Crystal  Space group  Case  Functional  Remark  Result
copper containing dissolved mercury at 750 kelvin  -  -  ML-r2SCAN  -  free energy of segregation to grain boundaries -0.52 eV
Pna21 ZnGeN2(010) on Fm-3m YN(100)  -  -  ML-r2SCAN+rVV10 with HSE06 band edges  -  valence offset (film less substrate) -0.89 eV
stack of two Na2Pt(OH)6 monolayers  -  -  ML-r2SCAN+rVV10  this method failed a lab check  work of separation 0.620 J/m²
ordered Ge0.25Si0.75O2  P3_221, no. 154  Al_Ge center  ML-DD-RSH-CAM  further charges may be stable  transition level above valence band (0/-1) 3.46 eV